Estimates, from a fitted model

Columns: ML-estimated band gap [eV]; ML-estimated Debye temperature [K]; ML-estimated compression modulus [gigapascals]; ML-estimated thermal conductivity [W/m·K]
Rb2NaSc0.9Er0.1I6, 2.85 120 13.1 0.50
GdEuO3, 3.67 370 142 3.81
In1.14Ga0.86CdSe4, 2.07 200 36.7 1.64
EuBe2Sb2, 0.59 270 51 6.6
Ba3AlSb3, 0.82 180 30.4 0.84
TlCr5O8, 2.19 490 169 3.71
CuCl0.95F0.05, 3.24 180 40.6 0.60
BaGa4GeMg2Se11, 2.49 220 38.4 0.75
La5P2Se9Cl3, 2.25 220 47.4 0.99
K2GeTeO6, 4.09 410 74 3.65
SrY1.98Rb0.02S4, 3.01 310 67 2.14
Fe2Mg3O12Sn3, 2.51 560 164 6.4
LiMo0.6Y0.4I2, 1.53 170 24.2 0.79
La1.2Er0.8VNiO6, 0.86 420 150 1.98
P63mc Rb6Mn0.9Cu0.1S4, 2.49 180 23.0 0.95
CsGe2BiO6, 3.61 280 47.2 1.26
VAg3Se4, 1.06 150 23.9 0.75
F-43m InAs0.59Sb0.41, 0.14 220 55 8.2
H4AuC2O2N3, 3.24 210 13.0 1.74
Sr3(NO4)2, 4.35 350 56 1.41
I41/amd Lu0.2Yb0.8VO4, 3.72 420 144 4.17
Fe2HgGeS1.9Se2.1, 1.31 210 43.2 1.40
LuCu0.85Ag0.15S2, 2.49 260 76 1.34
ordered BaCaGa2O5, 4.46 410 102 2.49
P21/c Cs4HgSe4Li0.5H0.5O0.5, 1.68 120 16.3 0.322
BaZn2N2, 1.42 360 90 3.63
Zr0.36Sb1.64N3.03O0.12, 1.91 320 71 3.86
Fe4GeO8, 2.31 560 182 6.5
Hf0.96Co0.04S2, 1.99 230 39.3 6.7
Ba2As1.1Sb0.9S5, 1.94 220 30.3 0.71
YCrCd2Te5, 0.58 180 40.0 0.71
Sm3Al5O12, 6.03 640 181 8.3